Surrogate-model predictions

With estimated r2SCAN+rVV10, we obtain for Pnnm CrB₄(100) on top of P2₁/c Ca₃WO₆(001) (remark: this method failed a lab check: work of separation) a work of separation W_sep of 2.57 J m-2.
With estimated r2SCAN+rVV10, we obtain for R3̄m PdCoO₂(011̄5) on top of I4/m Nb₅Se₄(100) a work of separation W_sep of 1.4 J m-2.
With estimated r2SCAN+rVV10, we obtain for a Ni(111)/Si₂N₂O(110) stack (remark: this method failed its lab check) a work of separation W_sep of 2.12 J m-2.
Calculations on Pnma Co₂Si(101) on top of P6/mmm VB₂(101̄1) with estimated r2SCAN+rVV10 yield a work of separation W_sep of 4.45 J m-2.
With estimated r2SCAN+rVV10, we obtain for Cmcm CaTi2O4(021) on Pm-3m Ni3Si(110) a work of separation W_sep of 3.63 J m-2.
Calculations on Fd3̄m ZnGa₂O₄(100) on top of Fm3̄m CaSe(100) with estimated r2SCAN+rVV10 yield a work of separation W_sep of 1.37 J m-2.
Calculations on an Al(111)/N-terminated MoN(112̄0) stack with estimated r2SCAN+rVV10 (remark: this method has passed no lab check, and failed one on pairs that react) yield a work of separation W_sep of 2.02 J m-2.
With estimated r2SCAN+rVV10, we obtain for P4₁2₁2 Ti₅Si₄(101) on top of Fm3̄m Rb₂PtCl₆(100) (remark: this method failed a lab check: work of separation) a work of separation W_sep of 0.75 J m-2.
Calculations on Pnma CaSnO₃(100) on top of P4/nmm TmOI(001) with estimated r2SCAN+rVV10 yield a work of separation W_sep of 0.28 J m-2.
Calculations on Fd3̄m NdMg₂(110) on top of P3̄m1 SrZn₂P₂(0001) with estimated r2SCAN+rVV10 (remark: this method failed a lab check: work of separation) yield a work of separation W_sep of 1.71 J m-2.
With estimated r2SCAN+rVV10, we obtain for P3̄m1 PtS₂(0001) on top of P3̄m1 Ge₂As₂Te₅(0001) a work of separation W_sep of 0.31 J m-2.
Calculations on Pm3̄m LaMg(110) on top of I4/mcm Fe₂B(001) with estimated r2SCAN+rVV10 yield a work of separation W_sep of 2.82 J m-2.
With estimated r2SCAN+rVV10, we obtain for Im-3m V(100) on Cmce Ga(100) a work of separation W_sep of 3.73 J m-2.
With estimated r2SCAN+rVV10, we obtain for P6₃mc AlN(101̄0) on top of Pnma SrCaGe(101) a work of separation W_sep of 1.87 J m-2.
With estimated r2SCAN+rVV10, we obtain for P6₃/mmc Er(101̄1) on top of R3̄m BaTiF₆(112̄0) (remark: this method failed a lab check: work of separation) a work of separation W_sep of 2.47 J m-2.
With estimated r2SCAN+rVV10, we obtain for P6₃/mmc Ru(101̄1) on top of Pm3̄m MgAg(110) a work of separation W_sep of 3.22 J m-2.
Calculations on R3̄m MgCN₂(011̄2) on top of I4/mmm CaO₂(001) with estimated r2SCAN+rVV10 yield a work of separation W_sep of 0.67 J m-2.
Calculations on a K(110)/Ca-terminated CaSnO₃(010) stack with estimated r2SCAN+rVV10 (remark: this method failed a lab check: a work of adhesion's change between two substrates) yield a work of separation W_sep of 0.5 J m-2.
With estimated r2SCAN+rVV10, we obtain for Fd3̄m LiGa(111) on top of P6₃/mmc Na₃P(0001) (remark: this method failed a lab check: work of separation) a work of separation W_sep of 0.73 J m-2.
Calculations on Pm3̄m SrTl(111) on top of Pm3̄m YbPd(111) with estimated r2SCAN+rVV10 yield a work of separation W_sep of 1.92 J m-2.
Calculations on Im-3m Li(111) on I-43d Y2C3(110) with estimated r2SCAN+rVV10 yield a work of separation W_sep of 1.69 J m-2.
With estimated r2SCAN+rVV10, we obtain for Pm3̄m TbMg(110) on top of P4₂/n Nb₃Si(100) a work of separation W_sep of 2.59 J m-2.
Calculations on P6₃/mmc Ti₂AlC(0001) on top of P6̄2m Pd₂Si(0001) with estimated r2SCAN+rVV10 yield a work of separation W_sep of 4.17 J m-2.
With estimated r2SCAN+rVV10, we obtain for Fm-3m NiO(100) on P41212 TeO2(110) a work of separation W_sep of 0.83 J m-2.
Calculations on Pnma TiB(001) on Pnnm RuSb2(010) with estimated r2SCAN+rVV10 (remark: this method failed a lab check: work of separation) yield a work of separation W_sep of 2.55 J m-2.
With estimated r2SCAN+rVV10, we obtain for Pb(001) on O-ended PtCoO2(0001) (delafossite structure) (remark: this method has passed no lab check, and failed one on pairs that react) a work of separation W_sep of 2.27 J m-2.
Calculations on a K(110)/V-terminated V₂AlC(0001) stack with estimated r2SCAN+rVV10 (remark: this method has passed no lab check, and failed one on pairs that react) yield a work of separation W_sep of 1.04 J m-2.
With estimated r2SCAN+rVV10, we obtain for Fd3̄m LiZn(111) on top of Pnma Cd₂GeAs₄(100) (remark: this method failed a lab check: work of separation) a work of separation W_sep of 1.22 J m-2.
With estimated r2SCAN+rVV10, we obtain for Pm-3m HoHg(111) on Pmmn TaNi3(010) a work of separation W_sep of 3.76 J m-2.
With estimated r2SCAN+rVV10, we obtain for P6₃/mmc Ti(101̄0) on top of P4₂/mnm RuO₂(101) a work of separation W_sep of 7.23 J m-2.
With estimated r2SCAN+rVV10, we obtain for Fm3̄m TaC(100) on top of Fm3̄m K₂O(111) (remark: this method failed a lab check: work of separation) a work of separation W_sep of 0.47 J m-2.
With estimated r2SCAN+rVV10, we obtain for Im-3m Fe(110) on P6322 BaAl2O4(0001) (remark: this method failed a lab check: work of separation) a work of separation W_sep of 1.31 J m-2.